Machine-learning estimates, not calculations

quartz (SiO₂) (No. 154), pair made of substitutional Al on the Si site and the Si vacancy
functional: surrogate DFT-HSE06
binding energy of the complex for (Al_Si-V_Si) (q = -2) formed from Al_Si (q = -1) + V_Si (q = -1) (> 0 is attractive): 0.69 eV

ordered Hf₀.₅Zr₀.₅O₂ (No. 7), pair made of substitutional Ga on the Hf site and substitutional P on the Hf site, an ordered alloy
functional: ML-predicted DFT-HSE06
binding energy of the complex for neutral defects (> 0 is attractive): 4.24 eV

α-GaN, pair made of substitutional In on the Ga site and a Cl interstitial defect
functional: surrogate DFT-HSE06
binding energy of the complex for (In_Ga-Clᵢ) (q = 0) formed from In_Ga (q = 0) + Clᵢ (q = 0) (> 0 is attractive): 0.13 eV

α-Al₂O₃, pair made of substitutional Mg on the Al site and substitutional Sc on the Al site
functional: estimated DFT-HSE06
binding energy of the complex for (Mg_Al-Sc_Al) (q = +1) formed from Mg_Al (q = +1) + Sc_Al (q = 0) (> 0 is attractive): 0.3 eV

zincblende InP, pair made of substitutional Al on the In site and a P-on-In antisite
functional: ML-DFT-HSE06
binding energy of the complex for (Al_In-P_In) (q = 0) formed from Al_In (q = 0) + P_In (q = 0) (> 0 is attractive): 0.11 eV

HfO2 (Pca21), Mg on Hf's site next to interstitial O
functional: estimated DFT-HSE06
binding energy of the complex for (Mg_Hf-Oᵢ) (q = -2) formed from Mg_Hf (q = -2) + Oᵢ (q = 0) (> 0 is attractive): 0.54 eV

diamond cubic Si (Fd-3m), Pd on Si's site next to interstitial C
functional: ML-predicted DFT-HSE06
binding energy of the complex for (Pd_Si-Cᵢ) (q = 0) formed from Pd_Si (q = 0) + Cᵢ (q = 0) (> 0 is attractive): 1.6 eV

4H-SiC, pair made of substitutional Re on the C site and substitutional Te on the C site
functional: estimated DFT-HSE06
binding energy of the complex for neutral defects (> 0 is attractive): 0.65 eV

β-Ga₂O₃, pair made of substitutional F on the O site and a N interstitial defect
functional: ML-predicted DFT-HSE06
binding energy of the complex for Fermi level at the host's own trapped hole's level (> 0 is attractive): -0.87 eV

zircon-type ZrSiO₄, pair made of substitutional Hf on the Si site and substitutional Re on the Si site
functional: ML-DFT-HSE06
binding energy of the complex for (Hf_Si-Re_Si) (q = +1) formed from Hf_Si (q = 0) + Re_Si (q = +1) (> 0 is attractive): 0.17 eV

InGaZnO4 (P2/m), Na on In's site next to Zn on Ga's site, an ordered alloy
functional: estimated DFT-HSE06
binding energy of the complex for (Na_In-Zn_Ga) (q = -2) formed from Na_In (q = -1) + Zn_Ga (q = -1) (> 0 is attractive): -0.12 eV

zincite (ZnO), pair made of substitutional Mg on the Zn site and substitutional Ta on the Zn site
functional: ML-predicted DFT-HSE06
binding energy of the complex for Fermi level at the valence band maximum (> 0 is attractive): 0 eV

ceria (CeO₂), pair made of substitutional Al on the Ce site and a Ce-on-O antisite
functional: estimated DFT-HSE06
binding energy of the complex for (Al_Ce-Ce_O) (q = +7) formed from Al_Ce (q = 0) + Ce_O (q = +7) (> 0 is attractive): 2.53 eV

MgO (Fm-3m), Ga on Mg's site next to P on Mg's site
functional: ML-estimated DFT-HSE06
binding energy of the complex for Fermi level in the middle of the gap (> 0 is attractive): -0.04 eV

c-BN, pair made of substitutional O on the N site and substitutional Zr on the B site
functional: ML-predicted DFT-HSE06
binding energy of the complex for Fermi level at the conduction band minimum (> 0 is attractive): 3.22 eV

rhombohedral LaAlO3 (R-3c), Fe on Al's site next to Ga on La's site
functional: estimated DFT-HSE06
binding energy of the complex for (Fe_Al-Ga_La) (q = -3) formed from Fe_Al (q = -1) + Ga_La (q = -2) (> 0 is attractive): 0.05 eV